Estimated by a model fitted to DFT

{"formula": "baddeleyite-type HfO2", "case": "C_Hf-Ta_Hf pair", "xc": "surrogate HSE06", "remark": "shallow levels aren't counted", "-4/-5 ionization level above the VBM [eV]": 5.56}